Crystal	Space group	Functional	DFT+SOC formation energy [eV atom⁻¹]
NiSr2Tl2	C2/m	ML-r²SCAN	-0.34
Ca4O12Ru3Ti	P1	ML-r²SCAN	-2.38
As12Fe3RhY	R-3	ML-r²SCAN	-0.33
VPd2Ni	P4/mmm	ML-r²SCAN	-0.17
AlSe6Ta3	P6_3/mcm	ML-r2SCAN+rVV10	-0.94
AlF3	Imm2	ML-r2SCAN+rVV10	-3.70
FePtTaTi	P4/mmm	ML-r²SCAN	-0.44
Ca2GaIr2	C2/c	ML-r²SCAN	-0.61